InGaO₃(0001) on Mg₃Sb₂(0001)
functional: ML-r²SCAN+rVV10
remark: this method failed a lab check
interfacial work of separation: 1.50 J/m2

Pb₂Zr₇O₁₆ [R-3]
functional: ML-r2SCAN
average linear thermal expansion coefficient at 300 K: 7.5 10⁻⁶/K